Estimates for ideal, clean interfaces

rhombohedral trinickel diselenide (10-11)/rhombohedral germanium telluride (11-20) interface
functional: ML-predicted r2SCAN+rVV10
remark: this method failed a lab check: work of separation
work of interfacial separation: 0.97 J/m²

orthorhombic rubidium pentasulfide (001)/trigonal CaIr2P2(10-10) interface
functional: ML-predicted r2SCAN+rVV10
work of interfacial separation: 1.49 J/m²

orthorhombic zirconium digermanide (001)/hexagonal nickel antimonide (10-10) interface
functional: ML-predicted r2SCAN+rVV10
work of interfacial separation: 1.35 J/m²

hexagonal Nb3S4(11-20)/fcc copper(111) interface
functional: ML-predicted r2SCAN+rVV10
work of interfacial separation: 1.31 J/m²

FeB-type zirconium monogermanide (110)/cubic sodium chloride (100) interface
functional: ML-predicted r2SCAN+rVV10
remark: this method failed a lab check: work of separation
work of interfacial separation: 0.43 J/m²

cubic HfW2(111)/hexagonal beryllium oxide (0001)B interface
functional: ML-predicted r2SCAN+rVV10
remark: this method failed a lab check: work of separation
work of interfacial separation: 3.03 J/m²

CuPd(110) on Cu2O(111) (cuprite structure)
functional: ML-predicted r2SCAN+rVV10
remark: this method failed a lab check: a work of adhesion's change between two substrates
work of separation (WoS): 2.17 J/m²

hexagonal Zr5Ge3(0001)/rhombohedral alumina(0001) interface
functional: ML-predicted r2SCAN+rVV10
remark: this method failed a lab check: work of separation
work of interfacial separation: 2.6 J/m²